To the reader: each result here is what a machine-learned model estimates the named functional would give, not a calculation or measurement. Some random noise has been added.

Q: What is the ML-predicted r2SCAN segregation energy (best interface site versus semiconductor bulk, negative values favour pile-up) for substitutional Zn at the interface of Y$_{2}$C (relaxed from COD 1531888) on Si(001) (remark: an idealized interface)? A: -1.9 eV.
ML-predicted r2SCAN | the H_i defect at an interface site in the Pd$_{2}$Ge (Fe2P type)/Si(111) stack (remark: an idealized interface) | interfacial dopant segregation energy | -0.4 eV
ML-predicted r2SCAN energy of segregation (dopant at the optimal interface site minus dopant in the semiconductor) for one F atom in an interstitial position at the GdSi$_{2}$/Si(001) interface (remark: an idealized interface): -2.98 eV.
Evaluating the best-site segregation energy for a single Mo interstitial in the interfacial region of Nb/SiGe(110) (remark: an idealized interface) with ML-predicted r2SCAN gives -2.3 eV.
[ML-predicted r2SCAN] The interface segregation energy for the O interstitial in the interfacial region of a-Al$_{0.8}$Y$_{0.2}$O$_{1.5}$/Ge(001) (remark: an idealized interface; a learned potential made the glass) is about -0.15 eV.
Q: What is the ML-predicted r2SCAN segregation energy (minimum dopant energy over interface sites minus its energy within the semiconductor) for the Ni interstitial at the buried interface of La$_{5}$Si$_{3}$ (relaxed from COD 1531377)-covered Si(001) (remark: an idealized interface)? A: -1.05 eV.
Based on ML-predicted r2SCAN, the bulk-to-interface segregation energy for Sb on a host lattice site at an interface site in the Ni$_{3}$Ge (Cu3Au type)/Si(001) stack (remark: an idealized interface) is estimated at -0.70 eV.
Note that the ML-predicted r2SCAN interfacial segregation energy (energy at the preferred interface site, taking the semiconductor interior as zero) for a substitutional As atom at the interface of Ge(001) with an overlayer of La (remark: an idealized interface) is -2.89 eV.
The ML-predicted r2SCAN functional places the interface segregation energy (referenced to the dopant inside the semiconductor, negative if the best interface site attracts it) for the ZrNi$_{2}$Ga/SiGe(001) interface with an interstitial Ni atom (remark: an idealized interface) at -2.6 eV.
Our ML-predicted r2SCAN estimate of the interface segregation energy (referenced to the dopant inside the semiconductor, negative if the best interface site attracts it) for substitutional Al at the interface that Si(001) forms with HfGe$_{2}$ (C49) (remark: an idealized interface) is about -1.2 eV.
The table lists the ML-predicted r2SCAN segregation energy for an interface between Sr$_{5}$Si$_{3}$ and SiGe(001) containing H at an interstitial site (remark: an idealized interface) as -1.6 eV.
Our ML-predicted r2SCAN estimate of the bulk-to-interface transfer energy (dopant energy at the best interface site minus that in the semiconductor) for interstitial Ru at the boundary between Ge(110) and a film of CuAl$_{2}$ (remark: an idealized interface) is -4.5 eV.
